1. P63mc ZnO(11-20) on P-6m2 NbN(10-10): ML-r²SCAN+rVV10 (remark: this method failed a lab check) interfacial work of separation 1.3 J m-2
2. K2LiAsO3 (P21/m), temperature: 300: ML-DFT-r2SCAN mean κ_lat at 300 K with no phonon–isotope scattering (r2SCAN phonon BTE) 1.2 W/(m·K)